Estimates for ideal, clean interfaces

According to ML-estimated r²SCAN+rVV10, I41/amd Mo2N(101) on Fddd RuGa2(001) (remark: this method failed a lab check: work of separation) has a work of separation of 3.88 J m⁻².

At the ML-estimated r²SCAN+rVV10 level, cubic Si(111) covered by cubic RhSi(111) (remark: this method failed a lab check: work of separation) shows a work of separation of 3.75 J m⁻².

According to ML-estimated r²SCAN+rVV10, rhombohedral SbI3(10-11) covered by cubic YMg(100) (remark: this method failed a lab check: work of separation) has a work of separation of 2.69 J m⁻².

According to ML-estimated r²SCAN+rVV10, P4/mmm TiAlN2(001) [rock salt (100)] on F-43m ThNiSn(110) (remark: this method failed a lab check: work of separation) has a work of separation of 1.8 J m⁻².

According to ML-estimated r²SCAN+rVV10, orthorhombic PtGe2(101) covered by tetragonal TaRu(101) has a work of separation of 3.57 J m⁻².

At the ML-estimated r²SCAN+rVV10 level, tetragonal Ti4O5(001) covered by CsCl-type HoRh(100) shows a work of separation of 2.96 J m⁻².

At the ML-estimated r²SCAN+rVV10 level, cubic SrO(100) covered by hexagonal Tm(0001) (remark: this method failed a lab check: work of separation) shows a work of separation of 1.26 J m⁻².

At the ML-estimated r²SCAN+rVV10 level, cubic NiMnSb(110) covered by tetragonal Nb5Te4(100) shows a work of separation of 1.02 J m⁻².